These calculated values have been blurred a little, so none is exact.

For interstitial Mn (Mnᵢ) diffusion in zinc blende ZnTe (q = +1, unpaired electrons: 4), the migration barrier (in all three dimensions) expected from approximate hybrid DFT (HSE06) is 0.3 eV.
When the In₀.₆₂₅Al₀.₀₆₂₅Ga₀.₃₁₂₅P–gallium arsenide heterointerface grown on GaAs(001) is treated with approximate HSE06 + spin-orbit coupling, the hole barrier from the first layer into the second is -0.41 eV.
In the approximate HSE06 + spin-orbit coupling description of substitutional Se on Ge site 7 (3 Ti, 2 Ge and 1 Si neighbors) in plane 1 of the amorphous Ti₀.₅₀(Si,Ge)0.50/Si₀.₅Ge₀.₅ contact (wide sample 3), the shift of the electron barrier is about 0.0 eV.
Here the hole barrier for AlInAs₂(100) (P4̄m2) [zincblende (110)] contacted by hafnium dodecaboride (110) (Fm3̄m) (remark: this method failed a lab check: a barrier's change between two metals on one substrate) is given by approximate r²SCAN+rVV10 with HSE06 band edges as 0.35 eV.
The approximate hybrid DFT (HSE06) prediction for the binding energy (positive if they attract) (C_N(-1) + v_B(-2) → C_N–v_B(-3)) of the V(B)-C(N) complex in h-BN (remark: C_N–v_B(-3) may not be converged; C_N–v_B can rearrange into a lower defect; v_B can rearrange into a lower defect) is about -0.47 eV.
Using approximate HSE06 + spin-orbit coupling, we find that the electron barrier from the first layer into the second for the Ga₀.₈₁₂₅Al₀.₁₈₇₅As–Ga₀.₆₂₅In₀.₃₇₅P heterointerface grown on GaAs(001) is 0.1 eV.
Approximate r²SCAN+rVV10 with HSE06 band edges puts the hole barrier for yttrium fluoride (101) (Pnma) contacted by zirconium monogermanide (001) (Pnma) (remark: this method failed a lab check: a barrier's change between two metals on one substrate) at 8.08 eV.
The segregation energy (from the interior of In0.5Ga0.5P) for selenium substituted for arsenic or phosphorus at the interface between In₀.₅Ga₀.₅P and the GaAs(001) substrate (0.78×10¹⁴ per cm²), according to approximate DFT (r2SCAN), is about 0.1 eV.
The table lists the approximate hybrid DFT (HSE06) transition level above valence band (0/-2) for the Hᵢ-Mg(Ga) complex in zinc blende GaP as 1.66 eV.
